Predictions of a model fitted to DFT for real and hypothetical materials.

trigonal La₂O₃(0001)/Nd₂O₃(0001) junction
functional: ML-r²SCAN+rVV10
remark: this method failed a lab check
work of separation W_sep: 2.17 J m-2

NbFeSb(110)/SrCu₂O₂(100) junction
functional: ML-r²SCAN+rVV10
remark: this method failed a lab check
work of separation W_sep: 1.82 J m-2

BaZnF₄(010)/Ar(111) junction, lattice match 2
functional: ML-r²SCAN+rVV10
remark: this method failed a lab check
work of separation W_sep: 0.15 J m-2

RbAu(110)/YScO₃(100) junction
functional: ML-r²SCAN+rVV10
remark: this method failed a lab check
work of separation W_sep: 0.76 J m-2

Nb(110)/SiSe₂(010) junction
functional: ML-r²SCAN+rVV10
remark: this method failed a lab check
work of separation W_sep: 2.32 J m-2

Fm-3m K2Pt(111) on Fm-3m LaH2(111)
functional: ML-r²SCAN+rVV10
remark: this method failed a lab check
work of separation W_sep: 0.56 J m-2

ZrRu(100)/SnO₂(110) junction
functional: ML-r²SCAN+rVV10
remark: this method failed a lab check
work of separation W_sep: 3.74 J m-2

TaGe₂(10-10)/ZnP₂(001) junction, lattice match 2
functional: ML-r²SCAN+rVV10
remark: this method failed a lab check
work of separation W_sep: 1.58 J m-2